{"compound": "TaReTe4 bilayer", "method": "ML-r2SCAN+rVV10", "remark": "this method failed a lab check", "interfacial work of separation [J/m2]": 0.347}
{"compound": "MnSb2Te4 bilayer", "method": "ML-r2SCAN+rVV10", "remark": "this method failed a lab check", "interfacial work of separation [J/m2]": 0.314}
{"compound": "OsSeS bilayer", "method": "ML-r2SCAN+rVV10", "remark": "this method failed a lab check", "interfacial work of separation [J/m2]": 0.440}
{"compound": "SrCl2O4 bilayer", "method": "ML-r2SCAN+rVV10", "remark": "this method failed a lab check", "interfacial work of separation [J/m2]": 0.317}
{"compound": "SnH bilayer", "method": "ML-r2SCAN+rVV10", "remark": "this method failed a lab check", "interfacial work of separation [J/m2]": 0.279}
{"compound": "bilayer Nb2NiSe6", "method": "ML-r2SCAN+rVV10", "remark": "this method failed a lab check", "interfacial work of separation [J/m2]": 0.347}
{"compound": "Mg3Ge4O10(OH)2 bilayer", "method": "ML-r2SCAN+rVV10", "remark": "this method failed a lab check", "interfacial work of separation [J/m2]": 0.316}
{"compound": "Ni2SbTe2 bilayer", "method": "ML-r2SCAN+rVV10", "remark": "this method failed a lab check", "interfacial work of separation [J/m2]": 0.423}
{"compound": "ZrNi2Te2 bilayer", "method": "ML-r2SCAN+rVV10", "remark": "this method failed a lab check", "interfacial work of separation [J/m2]": 0.370}
{"compound": "Bi2TeSe2 bilayer", "method": "ML-r2SCAN+rVV10", "remark": "this method failed a lab check", "interfacial work of separation [J/m2]": 0.291}
{"compound": "2L-As2S3 (SG 2)", "method": "ML-r2SCAN+rVV10", "remark": "this method failed a lab check", "interfacial work of separation [J/m2]": 0.261}
{"compound": "ZnAs2O4 bilayer", "method": "ML-r2SCAN+rVV10", "remark": "this method failed a lab check", "interfacial work of separation [J/m2]": 0.353}
{"compound": "bilayer AlTe (group 194)", "method": "ML-r2SCAN+rVV10", "remark": "this method failed a lab check", "interfacial work of separation [J/m2]": 0.215}
{"compound": "TiSe2 bilayer", "method": "ML-r2SCAN+rVV10", "remark": "this method failed a lab check", "interfacial work of separation [J/m2]": 0.329}
{"compound": "Bi2Se3 bilayer", "method": "ML-r2SCAN+rVV10", "remark": "this method failed a lab check", "interfacial work of separation [J/m2]": 0.287}
{"compound": "bilayer Bi2Te2Se", "method": "ML-r2SCAN+rVV10", "remark": "this method failed a lab check", "interfacial work of separation [J/m2]": 0.294}